However they are worded, all statements below give machine-learned estimates of the named method's results, not calculations or measurements. Some random noise has been added.

The ML-HSE06 binding energy (neutral pair relative to its separate neutral parts, positive if bound) for the nearest-neighbour pair of Se on the Si sublattice and Al on the Si sublattice in SiGe, ordered as zinc blende (the real alloy is random) is 1.5 eV.
The short answer is that the ML-HSE06 binding energy (cost of moving the two defects far apart, all species neutral) for a single H interstitial directly beside an extra Cl atom between lattice sites in anatase TiO2 is 3.5 eV.
For Sc substituting for Ga immediately neighbouring a vacancy on the Ga sublattice in β-Ga2O3, the complex binding energy (sum of the two neutral formation energies minus that of the neutral pair) expected from ML-HSE06 is about 0.1 eV.
Modelling Sc2O3 (Ia-3) with the Si_Sc substitutional defect sitting right next to substitutional vanadium on the Sc site with ML-HSE06, one finds that the complex binding energy (sum of the two neutral formation energies minus that of the neutral pair) is about 0.84 eV.
For a system consisting of the F_i defect added to a vacancy decorated with one S on adjacent substitutional sites in silicon, the ML-HSE06 capture energy (drop in energy on adding one neutral interstitial to the neutral cluster) is about 3.5 eV.
Our ML-r2SCAN estimate of the segregation energy (final minus initial energy as the dopant leaves the semiconductor interior for the best interface site) for an interstitial Cl atom where CaSi meets Ge(001) (remark: an idealized interface) is about -4.3 eV.
The table lists the ML-r2SCAN dopant segregation energy (positive if the dopant prefers the semiconductor interior to every interface site) for N at an interstitial site at the interface that Ge(110) forms with Nb2AlC (remark: an idealized interface) as -2.59 eV.
The ML-HSE06 data give the defect-pair binding energy for substitutional Ag on the Ge site directly beside substitutional Zr on the Ge site in germanium (remark: all defects neutral) as 1.2 eV.
The ML-HSE06 data give the binding energy (cost of moving the two defects far apart, all species neutral) for Zn at an interstitial site captured by a vacancy on the Ce sublattice in fluorite CeO2 as 5.4 eV.
The entry for a defect pair in germanium with N on a host lattice site next to substitutional Y on the Ge site records the ML-HSE06 defect binding energy (pair and separate parts all uncharged, positive means bound) as about 2.9 eV.
Within the ML-r2SCAN approximation, the segregation energy (best interface site versus semiconductor bulk, negative values favour pile-up) for the Hf3Ge2 (U3Si2 type)/Si(001) interface with one Sb atom in place of a host Si atom (remark: an idealized interface) takes the value -0.6 eV.
Based on ML-HSE06, the defect-pair binding energy for the 1NN complex of the Ta adatom with the In-on-Mo substitution in monolayer MoS2 (remark: all defects neutral) is estimated at 2.29 eV.
